Calculated results with some random noise added

{"formula": "C-type Y2O3", "case": "Ge at a site normally held by Y directly beside an interstitial O atom", "xc": "approximate HSE06", "remark": "Ge_Y–O_i(-1) is lower with its parts further apart", "binding energy with the Fermi level at mid-gap [eV]": 0.64}
{"formula": "beta-Ga2O3", "sg": "C2/m", "case": "In on the Ga site next to a missing Ga atom", "xc": "approximate HSE06", "remark": "In_Ga–v_Ga(+1) can rearrange into a lower defect; In_Ga–v_Ga can rearrange into a lower defect; the host may rearrange around In_Ga–v_Ga(+1); v_Ga(+1) can rearrange into a lower defect; the host may rearrange around v_Ga(+1); v_Ga can rearrange into a lower defect", "binding energy (positive if they attract) (In_Ga(0) + v_Ga(+1) → In_Ga–v_Ga(+1)) [eV]": -0.99}
{"formula": "zinc-blende InP", "case": "single Mg atom replacing In directly beside a single N atom replacing P", "xc": "approximate HSE06", "binding energy (positive if they attract) (between neutral defects) [eV]": 0.65}
{"formula": "bulk 2H-MoS2", "case": "substitutional O on the S site with a single C atom replacing S as its nearest neighbour", "xc": "approximate HSE06", "remark": "C_S–O_S(0) has its parts in two layers", "binding energy for E_F pinned at the valence band's top [eV]": 0.02}
{"formula": "θ-Al2O3", "case": "missing O atom beside the Al vacancy", "xc": "approximate HSE06", "binding energy (attraction positive) for v_Al(0) + v_O(+2) → v_Al–v_O(+2) [eV]": 1.38}
{"formula": "B1 MgO", "case": "extra, interstitial H atom paired with a H atom at an interstitial site", "xc": "approximate HSE06", "complex binding energy with E_F at the valence band's top [eV]": -0.57}
{"formula": "zinc-blende GaP", "case": "V_Ga-H_i pair", "xc": "approximate HSE06", "remark": "v_Ga can rearrange into a lower defect", "charge-conserving binding energy for v_Ga(-3) + H_i(+1) → v_Ga–H_i(-2) [eV]": 2.68}
{"formula": "4H-SiC", "case": "S in place of one C atom paired with interstitial N", "xc": "approximate HSE06", "remark": "N_i can rearrange into a lower defect", "reaction energy gain for S_C(0) + N_i(-1) → S_C–N_i(-1) [eV]": 0.83}
{"formula": "cubic Sc2O3", "case": "Zr replacing a Sc atom next to Zr on the Sc site", "xc": "approximate HSE06", "binding energy (attraction positive) for Zr_Sc(-1) + Zr_Sc(+1) → Zr_Sc–Zr_Sc(0) [eV]": 0.6}
{"formula": "low quartz (SiO2)", "case": "N replacing an O atom beside Mg in place of one Si atom", "xc": "approximate HSE06", "remark": "Mg_Si–N_O(-3) may not be converged; Mg_Si–N_O can rearrange into a lower defect", "binding energy associated with Mg_Si(-2) + N_O(-1) → Mg_Si–N_O(-3) [eV]": -2.07}
{"formula": "ferroelectric orthorhombic HfO2", "case": "F atom occupying an O site next to a H atom at an interstitial site", "xc": "approximate HSE06", "stabilization energy of the pair in F_O(-1) + H_i(-1) → F_O–H_i(-2) [eV]": 0.88}
{"formula": "diamond cubic Si", "case": "Au on Si's site next to interstitial H", "xc": "approximate HSE06", "pair binding energy at total charge -2 [eV]": 1.36}
{"formula": "Hf0.5Zr0.5O2 in hafnia's polar orthorhombic form, with Hf and Zr in alternate (001) planes", "case": "Mg_Hf-Ti_Hf pair", "xc": "approximate HSE06", "equilibrium binding energy at the conduction band's bottom [eV]": -0.23}
{"formula": "zincite (ZnO)", "case": "1NN complex of one Na atom in place of a host Zn atom with a single Ag atom replacing Zn", "xc": "approximate HSE06", "remark": "a level of Na_Zn may be missing", "complex binding energy, Ag_Zn(-1) + Na_Zn(-1) → Ag_Zn–Na_Zn(-2) [eV]": -0.33}
{"formula": "litharge-type SnO", "case": "Ga atom occupying a Sn site next to the Sn vacancy", "xc": "approximate HSE06", "reaction energy gain for Ga_Sn(+1) + v_Sn(-2) → Ga_Sn–v_Sn(-1) [eV]": 0.53}
{"formula": "wurtzite GaN", "sg": "P63mc", "case": "interstitial N and C occupying one Ga site side by side", "xc": "approximate HSE06", "binding energy at E_F = mid-gap [eV]": 2.64}
{"formula": "rutile SnO2", "sg": "P42/mnm", "case": "Al in place of one Sn atom paired with a Ta atom occupying a Sn site", "xc": "approximate HSE06", "charge-neutral pair binding energy [eV]": 2.2}
{"formula": "HfSiO4", "sg": "I41/amd", "case": "F_O-P_Si complex", "xc": "approximate HSE06", "remark": "some electrons of F_O–P_Si(-6) may be the host's own; F_O–P_Si(-6) may not be converged; the host may rearrange around F_O–P_Si(-6); the host may rearrange around F_O(-1); some electrons of P_Si(-5) may be the host's own; P_Si(-5) may not be converged", "binding energy (positive if they attract) (F_O(-1) + P_Si(-5) → F_O–P_Si(-6)) [eV]": 1.48}
{"formula": "tetragonal SrTiO3", "case": "Nb on Ti's site next to Sc on Ti's site", "xc": "approximate HSE06", "remark": "sensitive to the host's soft mode; the perfect host can distort, which the reference lacks", "binding energy of the pair in charge state 0 [eV]": -0.13}
{"formula": "InGaZnO4", "sg": "P2/m", "case": "Zn monovacancy adjacent to an interstitial H atom, an ordered alloy", "xc": "approximate HSE06", "remark": "the host may rearrange around v_Zn(0)", "neutral complex dissociation energy [eV]": 3.58}
{"formula": "h-BN", "case": "complex of a B atom occupying a N site and Mg in place of one B atom", "xc": "approximate HSE06", "remark": "B_N–Mg_B(-3) has rearranged away from the named sites; B_N–Mg_B(-3) may not be converged", "energy released by the reaction B_N(-2) + Mg_B(-1) → B_N–Mg_B(-3) [eV]": 0.27}
{"formula": "rutile GeO2", "case": "As substituting for Ge paired with Sb at a Ge site", "xc": "approximate HSE06", "pair binding energy at total charge 0 [eV]": 0.51}
{"formula": "w-AlN", "case": "nearest-neighbour pair of a single Sc atom replacing Al and the V_N defect", "xc": "approximate HSE06", "binding energy with the Fermi level at mid-gap [eV]": 0.51}
{"formula": "zinc-blende GaAs", "case": "single O atom replacing As immediately neighbouring As at a site normally held by Ga", "xc": "approximate HSE06", "Fermi-level-dependent binding energy at mid-gap [eV]": 1.85}